Estimates, from a fitted model

Columns: ML-estimated formation enthalpy [eV atom⁻¹]; ML-estimated thermal conductivity [W/(m K)]; ML-estimated bulk modulus B [GPa]; ML-estimated Debye temperature [K]; ML-estimated volume per atom [Å^3]
La2Co: -0.10 2.15 32 151 28.2
La0.2Ho0.8: -0.06 9.2 38 170 32.0
HfZr2Cu2Ir2: -0.63 8.8 170 237 16.64
Cs4Ni3H10: -0.22 2.69 15 170 18.37
Eu3BMoO9: -3.01 2.95 120 382 12.45
Mg2AuS: -0.91 35.1 75 275 18.35
IrC: 0.21 53 310 356 10.64
I4/mmm K2CaH4: -0.42 3.73 21 366 19.27
Hg2Rh3I13: -0.33 0.60 17 112 35.1
arsenic pentachloride: -0.59 1.33 7.6 149 28.9
RbBrF2: -1.82 0.77 17 168 21.8
NaCu2: 0.04 84 65 278 16.01
CaSrF4: -4.24 4.36 73 420 14.88
AsClO: -1.09 2.03 14 192 21.5
AuBiSCl4: -0.61 0.436 18 131 27.4
Fm-3m Rb2LiLaCl6: -2.46 0.76 21 197 29.3
R-3m Bi2Se2.52Te0.48: -0.27 0.98 42 177 29.4
Mn1.22Ge2.78: -0.06 10.3 90 386 15.24
Fe0.8Mg0.2SO4: -1.73 2.82 65 488 11.92
Tb3Mn2F13: -3.88 1.77 90 367 13.25
YGe5: -0.30 18.3 76 324 20.0
SrSiSn2F10: -3.13 0.79 31 248 15.23
ZnCrS7Rh2: -0.67 4.52 100 348 17.29
Pnma ISCl: -0.15 1.17 10 126 32.3